Surrogate-model predictions

At the ML-r2SCAN+rVV10 level, the Rh(100) [Fm-3m]/YbSi<sub>2</sub>(11-21) [P6/mmm] interface shows an interface separation energy of 4.7 J/m^2.
According to ML-r2SCAN+rVV10, the InSb(110) [F-43m]/GaP(110) [F-43m] interface has an interface separation energy of 0.9 J/m^2.
At the ML-r2SCAN+rVV10 level, the BaF<sub>2</sub>(110) [Fm-3m]/CdS(100) [F-43m] interface shows an interface separation energy of 0.6 J/m^2.
At the ML-r2SCAN+rVV10 level, the Zr<sub>2</sub>Se(100) [Pnnm]/Cs<sub>2</sub>Se<sub>3</sub>(110) [Cmc2<sub>1</sub>] interface (remark: this method failed a lab check: work of separation) shows an interface separation energy of 1.4 J/m^2.
According to ML-r2SCAN+rVV10, Fm-3m HoS(100) on Fd-3m YNi2(100) has an interface separation energy of 1.9 J/m^2.
At the ML-r2SCAN+rVV10 level, the Ti<sub>3</sub>InN(100) [Pm-3m]/PdTe(0001) [P6<sub>3</sub>/mmc] interface shows an interface separation energy of 3 J/m^2.
According to ML-r2SCAN+rVV10, the AlB<sub>2</sub>(10-12) [P6/mmm]/TaTe<sub>4</sub>(100) [P4/mcc] interface has an interface separation energy of 0.7 J/m^2.
According to ML-r2SCAN+rVV10, Pbca PdSe2(001) on Pm-3m KTaO3(100) has an interface separation energy of 0.4 J/m^2.
According to ML-r2SCAN+rVV10, the PtIn<sub>2</sub>(111) [Fm-3m]/CdAs<sub>2</sub>(100) [I4<sub>1</sub>22] interface (remark: this method failed a lab check: work of separation) has an interface separation energy of 1.3 J/m^2.
At the ML-r2SCAN+rVV10 level, Pm-3m LaCd(110) on I4/m Hf5Te4(100) shows an interface separation energy of 1.2 J/m^2.
According to ML-r2SCAN+rVV10, P213 RuSi(100) on P213 OsSi(110) has an interface separation energy of 3.9 J/m^2.
At the ML-r2SCAN+rVV10 level, Pbcn W2C(010) on Pm-3m MgAu(100) shows an interface separation energy of 3.1 J/m^2.